Rough figures, taken from calculations and perturbed at random.

The approximate r²SCAN dopant energy at the interface relative to that in bulk Si0.75Ge0.25 for substitutional Ga on Ge or Si sites at the Si0.75Ge0.25/Si(110) interface (areal density 0.6 × 10¹⁴ cm⁻²) (remark: the alloy is an ordered stand-in) is about 0.03 eV.
In this work, the solute segregation energy ΔE_seg referenced to a bulk-like site in Si for the chlorine interstitial defect at the interface formed by Si0.75Ge0.25 on the (110) face of silicon (areal density 0.6 × 10¹⁴ cm⁻²) (remark: the alloy is an ordered stand-in) at the approximate r²SCAN level is -0.1 eV.
With approximate r²SCAN, the solute segregation energy ΔE_seg referenced to a bulk-like site in Si for C_Ge or C_Si at the interface between Si and the Si0.75Ge0.25(001) substrate (areal density 1.66 × 10¹⁴ cm⁻²) (remark: the alloy is an ordered stand-in) is about -0.02 eV.
For substitutional C on the As or P site at the In0.5Al0.5As/InP(001) heterointerface (areal density 0.72 × 10¹⁴ cm⁻²), the dopant energy at the interface relative to that in bulk InP expected from approximate r²SCAN is -0.37 eV.
Modelling interstitial F at the Ge/Si(001) interface (areal density 1.69 × 10¹⁴ cm⁻²) with approximate r²SCAN, one finds that the solute segregation energy ΔE_seg referenced to a bulk-like site in Si is -0.16 eV.
Note that the approximate HSE06 dopant energy at the interface relative to that in bulk Al0.5Ga0.5As for the Al0.5Ga0.5As/GaAs(001) heterojunction with an interfacial Sb_As defect (areal density 1.56 × 10¹⁴ cm⁻²) is about -0.11 eV.
